NbAs2(001)/cubic CdS(110) junction / ML-r²SCAN+rVV10 / interfacial dipole: -0.9 eV
Be4ZnS5 (beryllium zinc sulfide) in R3m, rhombohedral / ML-DFT-r2SCAN / in-plane electron effective mass m*ab: 0.4 m₀
CaRuTa intermetallic in Pbcm, orthorhombic / ML-DFT-r2SCAN / 450 nm reflectance: 47 %
C15H13ClN2O3 in P1, triclinic / ML-r²SCAN+rVV10 shifted to the HSE06 gap / long-wavelength limit of the optical refractive index n∞: 1.8
YMn3Ni18PtO27 in P-1, at 300 K / ML-r²SCAN+U / anharmonic linewidth/frequency (heat-capacity-weighted, %): 1.5
W8Ir8BiBa15O48 in Pm, monoclinic / ML-r²SCAN+U / total DOS at the Fermi energy: 0.13 per eV per atom
Zr5CTe3 in Cmmm / ML-DFT-r2SCAN / bulk modulus: 90 GPa
Mg6Si2O7 in C2/m, monoclinic / ML-DFT-r2SCAN / vibrational free energy F_vib at T = 50 K: 72 meV/atom
Cr2MoTe5Au in Cm, monoclinic / ML-r²SCAN+rVV10 / elastic constant C33: 81 GPa
CaMg2U3Al2 in P-3m1 / ML-DFT-r2SCAN / interband ε2 at 0.5 eV: 60
NaFe2Si2 (sodium iron silicide) in I4/mmm, tetragonal / ML-DFT-r2SCAN / magnetic polarization J: 0.00 T
Mn2Y2Ge2N in C2/m, monoclinic / ML-DFT-r2SCAN / longitudinal wave velocity: 5.4 km/s